compound; theory; remark; density (d) [g cm⁻³]
non-crystalline hafnium aluminum zirconium oxynitride (Al/(Hf+Al+Zr) = 0.31, Zr/(Hf+Al+Zr) = 0.28, N/(N+O) = 0.28); ML-r2SCAN+rVV10; a learned potential made the glass; 6.9
amorphous Ge57P15S28; ML-r2SCAN+rVV10; a learned potential made the glass; 4.1
non-crystalline Te0.47Se0.4Hf0.13; ML-r2SCAN+rVV10; a learned potential made the glass; 5.7
non-crystalline P0.52Al0.48O2.02; ML-r2SCAN+rVV10; a learned potential made the glass; 2.6
non-crystalline silicon yttrium oxynitride (Y/(Si+Y) = 0.19, N/(N+O) = 0.56); ML-r2SCAN+rVV10; a learned potential made the glass; 3.3
amorphous La76Si24 oxide; ML-r2SCAN+rVV10; a learned potential made the glass; 5.6
a-Co0.68Hf0.14Mo0.1B0.08; ML-DFT-r2SCAN; a learned potential made the glass; 10.3
non-crystalline Y0.41Si0.38B0.21O1.69; ML-r2SCAN+rVV10; a learned potential made the glass; 3.6
non-crystalline silicon strontium oxynitride (Sr/(Si+Sr) = 0.17, N/(N+O) = 0.35); ML-r2SCAN+rVV10; a learned potential made the glass; 3.0
non-crystalline Nb0.32Te0.29Ag0.23S0.16; ML-r2SCAN+rVV10; a learned potential made the glass; 6.9
amorphous 84SiO2–8MgO–8TiO2 (mol%); ML-r2SCAN+rVV10; a learned potential made the glass; 2.4
non-crystalline zirconium magnesium hafnium oxynitride (Mg/(Zr+Mg+Hf) = 0.2, Hf/(Zr+Mg+Hf) = 0.19, N/(N+O) = 0.32); ML-r2SCAN+rVV10; a learned potential made the glass; 6.1
amorphous As25Sb23S21K31; ML-r2SCAN+rVV10; a learned potential made the glass; 4.2
non-crystalline B0.6Zn0.26Ti0.14O1.44; ML-r2SCAN+rVV10; a learned potential made the glass; 3.2
non-crystalline Zn0.52Sn0.35Ga0.13O1.42; ML-r2SCAN+rVV10; a learned potential made the glass; 6.0
non-crystalline hafnium aluminum silicon oxynitride (Al/(Hf+Al+Si) = 0.26, Si/(Hf+Al+Si) = 0.22, N/(N+O) = 0.18); ML-r2SCAN+rVV10; a learned potential made the glass; 6.7
non-crystalline Ni0.46B0.45Nb0.09; ML-DFT-r2SCAN; a learned potential made the glass; 7.4
non-crystalline Ge0.51Ga0.36Si0.13O1.82; ML-r2SCAN+rVV10; a learned potential made the glass; 4.0
non-crystalline Ti0.49Hf0.32Al0.19O1.9; ML-r2SCAN+rVV10; a learned potential made the glass; 5.8
a-Co0.59Al0.41; ML-DFT-r2SCAN; a learned potential made the glass; 6.3
non-crystalline S-As-Se (30 at.% As and 30 at.% Se, balance S); ML-r2SCAN+rVV10; a learned potential made the glass; 3.5
non-crystalline Te0.54Ge0.18Se0.15Si0.13; ML-r2SCAN+rVV10; a learned potential made the glass; 4.8
amorphous 33.3In2O3–41.3WO3–25.3GeO2 (mol%); ML-r2SCAN+rVV10; a learned potential made the glass; 6.3
non-crystalline Hf0.74Si0.22Ge0.04O2; ML-r2SCAN+rVV10; a learned potential made the glass; 7.6